Task: estimate the ML-r2SCAN+rVV10 result for Mg2CdBi2 (Ibam, orthorhombic) (remark: without LO-TO splitting).
Answer: highest zone-center phonon frequency 218 cm-1

Task: estimate the ML-r2SCANh result for Zn3Sn2O7 (Cmc21) (remark: without LO-TO splitting).
Answer: highest zone-center phonon frequency 712 cm-1

Task: estimate the ML-r2SCAN+rVV10 result for SrP (Pbca, orthorhombic) (remark: without LO-TO splitting).
Answer: highest zone-center phonon frequency 426 cm-1

Task: estimate the ML-r²SCAN result for ZnIn2S4 (Fd-3m) (remark: without LO-TO splitting).
Answer: highest zone-center phonon frequency 349 cm-1

Task: estimate the ML-r²SCAN result for Ca3SnS4 (P2/c, monoclinic) (remark: without LO-TO splitting).
Answer: highest zone-center phonon frequency 272 cm-1

Q: What does ML-r2SCANh give for La3ZnAlS7 (P6_3, hexagonal) (remark: without LO-TO splitting)?
A: The highest zone-center phonon frequency is 478 cm-1.

Task: estimate the ML-r²SCAN result for KGaH3BP2O10 (C2/c, monoclinic) (remark: without LO-TO splitting).
Answer: highest zone-center phonon frequency 3487 cm-1

Task: estimate the ML-PBE0 result for LuZn3Ge3F21 (Cmc2_1, orthorhombic) (remark: without LO-TO splitting).
Answer: highest zone-center phonon frequency 709 cm-1

Q: What does ML-r2SCAN+U give for Li3Mg2MoO6 (C2/m, monoclinic) (remark: without LO-TO splitting)?
A: The highest zone-center phonon frequency is 716 cm-1.

Q: What does ML-r²SCAN give for RaZrF6 (Fm-3m) (remark: without LO-TO splitting)?
A: The highest zone-center phonon frequency is 599 cm-1.

Task: estimate the ML-r²SCAN result for Cd5Al2S8 (I-4m2, tetragonal) (remark: without LO-TO splitting).
Answer: highest zone-center phonon frequency 457 cm-1

Task: estimate the ML-r²SCAN result for Ti7TaN8 (Fm-3m, cubic) (remark: without LO-TO splitting).
Answer: highest zone-center phonon frequency 624 cm-1

Q: What does ML-r²SCAN give for SrFe2O4 (Pna2_1, orthorhombic) (remark: without LO-TO splitting)?
A: The highest zone-center phonon frequency is 771 cm-1.

Q: What does ML-r2SCANh give for Y2Ag6Se3S3 (Cm, monoclinic) (remark: without LO-TO splitting)?
A: The highest zone-center phonon frequency is 305 cm-1.

Q: What does ML-r²SCAN give for Sr3Al3TaSi2O14 (R3m, rhombohedral) (remark: without LO-TO splitting)?
A: The highest zone-center phonon frequency is 1056 cm-1.

Task: estimate the ML-r²SCAN result for Cs3(B12H12)Br (R-3m, rhombohedral) (remark: without LO-TO splitting).
Answer: highest zone-center phonon frequency 2638 cm-1

Q: What does ML-r2SCANh give for Sr2BSNO8 (C2/c, monoclinic) (remark: without LO-TO splitting)?
A: The highest zone-center phonon frequency is 1581 cm-1.

Q: What does ML-r²SCAN give for BiB3S6 (C2) (remark: without LO-TO splitting)?
A: The highest zone-center phonon frequency is 926 cm-1.

Task: estimate the ML-r²SCAN result for YO3 (Aea2, orthorhombic) (remark: without LO-TO splitting).
Answer: highest zone-center phonon frequency 1022 cm-1

Q: What does ML-r2SCAN+rVV10 give for Al2TeS2 (I4_1md, tetragonal) (remark: without LO-TO splitting)?
A: The highest zone-center phonon frequency is 497 cm-1.

Task: estimate the ML-r²SCAN result for ScP5 (P21/m) (remark: without LO-TO splitting).
Answer: highest zone-center phonon frequency 503 cm-1

Q: What does ML-r2SCAN+U give for Ca2Hf3O8 (C2/m, monoclinic) (remark: without LO-TO splitting)?
A: The highest zone-center phonon frequency is 673 cm-1.

Q: What does ML-r2SCAN+rVV10 give for Ga6As5P3 (P21) (remark: without LO-TO splitting)?
A: The highest zone-center phonon frequency is 394 cm-1.

Q: What does ML-r²SCAN give for BiCO3 (R-3c) (remark: without LO-TO splitting)?
A: The highest zone-center phonon frequency is 1399 cm-1.